Estimated by a model fitted to DFT

| Formula | Functional | Remark | Ideal work of separation (W_sep) [J m⁻²] |
|---|---|---|---|
| P-421m BaSe3(101) on P21/c Bi2O3(10-1) | estimated r2SCAN+rVV10 | - | 0.49 |
| Pm-3m Ba3SnO(100) on P21/m PbTi3O7(001) | estimated r2SCAN+rVV10 | this method failed a lab check: work of separation | 2.08 |
| indium monoselenide (0001) (P6_3/mmc) on cubic germanium (110) | estimated r2SCAN+rVV10 | - | 0.23 |
| tetragonal SrGa4 (103) on cubic iridium (110) | estimated r2SCAN+rVV10 | - | 3.65 |
| CsCl-type SmRh (111) on cubic NbRuSb (110) | estimated r2SCAN+rVV10 | this method failed a lab check: work of separation | 3.07 |
| orthorhombic thallium iodide (001) on cubic cesium fluoride (100) | estimated r2SCAN+rVV10 | - | 0.29 |
| cubic carbon (100) on rhombohedral barium hexafluoronickelate(IV) (10-10) | estimated r2SCAN+rVV10 | - | 0.9 |
| cubic MgAg (111) on monoclinic tantalum diarsenide (20-1) | estimated r2SCAN+rVV10 | - | 1.82 |
| hexagonal lanthanum (0001) on cubic scandium trialuminide (111) | estimated r2SCAN+rVV10 | - | 2.08 |
| 1T-PdTe2 (0001) on rhombohedral Ti8C5 (0001) | estimated r2SCAN+rVV10 | - | 3.11 |
| fcc aluminum (100) on rhombohedral RbLuS2 (10-14) | estimated r2SCAN+rVV10 | this method failed a lab check: work of separation | 0.47 |
| tetragonal AlInAs2 (100) [zincblende (110)] on stannite Cu2CdGeTe4 (001) | estimated r2SCAN+rVV10 | - | 0.51 |
| I41/a ZrGeO4(001) on Fm-3m RbBr(100) | estimated r2SCAN+rVV10 | - | 0.4 |
| hexagonal yttrium diboride (11-20) on fcc aluminum (111) | estimated r2SCAN+rVV10 | - | 2.31 |
| cubic iron (100) on cubic potassium zinc fluoride (100) | estimated r2SCAN+rVV10 | this method failed a lab check: work of separation | 1.69 |
| monoclinic molybdenum dioxide (100) on tetragonal copper dialuminide (110) | estimated r2SCAN+rVV10 | - | 2.16 |